Estimated by a model fitted to DFT

{"formula": "Li(110) (Im-3m)/ZnSnO3(11-20) (R3c)", "xc": "estimated r2SCAN+rVV10", "remark": "this method failed a lab check: work of separation", "ideal work of separation (W_sep) [J/m2]": 3}
{"formula": "Fm-3m TaN(100) on P63/mmc Ti(10-10)", "xc": "estimated r2SCAN+rVV10", "ideal work of separation (W_sep) [J/m2]": 3.9}
{"formula": "MoO3(100) (Pnma)/ZnGeN2(010) (Pna2_1)", "xc": "estimated r2SCAN+rVV10", "ideal work of separation (W_sep) [J/m2]": 0.9}
{"formula": "P-6m2 WN(10-10) on Pnma Sb2Se3(101)", "xc": "estimated r2SCAN+rVV10", "remark": "this method failed a lab check: work of separation", "ideal work of separation (W_sep) [J/m2]": 0.4}
{"formula": "Pm-3m ErMg(100) on Fm-3m RbCl(100)", "xc": "estimated r2SCAN+rVV10", "remark": "this method failed a lab check: work of separation", "ideal work of separation (W_sep) [J/m2]": 0.4}
{"formula": "Fm-3m Co2MnSn(100) on P4/mmm TaRu(110)", "xc": "estimated r2SCAN+rVV10", "ideal work of separation (W_sep) [J/m2]": 4.9}
{"formula": "VN(100) (Fm-3m)/NaBr(100) (Fm-3m)", "xc": "estimated r2SCAN+rVV10", "remark": "this method failed a lab check: work of separation", "ideal work of separation (W_sep) [J/m2]": 0.4}
{"formula": "I4/mmm HfH2(101) on P4/nmm LaOF(101)", "xc": "estimated r2SCAN+rVV10", "remark": "this method failed a lab check: work of separation", "ideal work of separation (W_sep) [J/m2]": 0.8}
{"formula": "Sc(0001) deposited on Si-ended Mo3Si(110)", "xc": "estimated r2SCAN+rVV10", "remark": "this method has passed no lab check, and failed one on pairs that react", "separation work [J/m2]": 3.8}
{"formula": "Fe(111) (Im-3m)/Nb(110) (Im-3m)", "xc": "estimated r2SCAN+rVV10", "ideal work of separation (W_sep) [J/m2]": 4.6}
{"formula": "ZrGe2(010) (Cmcm)/Co2MnSi(110) (Fm-3m)", "xc": "estimated r2SCAN+rVV10", "ideal work of separation (W_sep) [J/m2]": 3.3}
{"formula": "Pt3Ge(112) (I4/mcm)/ZnSe(110) (F-43m)", "xc": "estimated r2SCAN+rVV10", "remark": "this method failed a lab check: work of separation", "ideal work of separation (W_sep) [J/m2]": 1.1}